Predictions of a model fitted to DFT for known or invented materials (not first-principles results):

Task: estimate the ML-r2SCAN meta-GGA result for Fe12In3N16Ti14Y18 (space group P4/nmm, #129).
Answer: ρ(300 K) 66 uOhm cm

Q: What does ML-r2SCAN meta-GGA give for Hf5BC4 (space group R-3m)?
A: The ρ(300 K) is 25.0 uOhm cm.